Learned estimates of DFT results:

1. WBi<sub>5</sub>(SbO<sub>4</sub>)<sub>6</sub> (P1): ML-r2SCAN+U modulus of elasticity in tension 156 GPa
2. trigonal hafnium disulfide (0001)/hexagonal gallium(II) sulfide (0001) heterojunction: ML-r2SCAN+rVV10 with HSE06 band edges conduction band offset E<sub>c</sub>(HfS<sub>2</sub>) − E<sub>c</sub>(GaS) -1.2 eV